# Approximate values from a learned model for possibly hypothetical materials (not calculations)

[ML-HSE06 with spin-orbit coupling where it matters, averaged at 300 K, over all directions] NpGeI3Br6 (I41/amd): avg. m_h* at the HSE06 level = 2.78 mₑ